Properties predicted by machine learning for known or invented materials

When Ir15Si [Pm-3m, #221] is calculated with ML-DFT (r2SCAN), the hydrostatic bulk modulus is 329 GPa.

When Ca3Ga9NiAu3 [P4/mmm, #123] is calculated with ML-DFT (r2SCAN), the resistivity–mean free path product along the worst axis is 30.9 ×10⁻¹⁶ Ω m².